film of RuAl(110) on LiF(110); ML-r2SCAN+rVV10 with HSE06 band edges; φBn 5.74 eV
film of Mo(110) on HfSiO4(100); ML-r2SCAN+rVV10 with HSE06 band edges; φBn 2.50 eV
Ir(001) on NaCl(001) (rock salt structure); ML-r2SCAN+rVV10 with HSE06 band edges; φBn 3.17 eV
film of Pd(111) on anatase-structured TiO2(101); ML-r2SCAN+rVV10 with HSE06 band edges; φBn 0.46 eV
Ru(0001) on YF3(111) (β-YF3 structure); ML-r2SCAN+rVV10 with HSE06 band edges; φBn 4.17 eV
film of Tl(0001) on NaTaO3(001); ML-r2SCAN+rVV10 with HSE06 band edges; φBn 0.10 eV
film of Co(0001) on α-silicon nitride-structured Si3N4(10−10); ML-r2SCAN+rVV10 with HSE06 band edges; φBn 3.98 eV
film of Pd(111) on NaF(110); ML-r2SCAN+rVV10 with HSE06 band edges; φBn 4.27 eV
La(111) on CaWO4(001) (scheelite structure); ML-r2SCAN+rVV10 with HSE06 band edges; φBn 0.81 eV
Pd(111) on Y2Si2O7(110) (thortveitite structure); ML-r2SCAN+rVV10 with HSE06 band edges; φBn 3.15 eV
film of Ir(111) on SrMoO4(001); ML-r2SCAN+rVV10 with HSE06 band edges; φBn 1.37 eV
film of NiAl(110) on corundum-structured In2O3(0001); ML-r2SCAN+rVV10 with HSE06 band edges; φBn -0.61 eV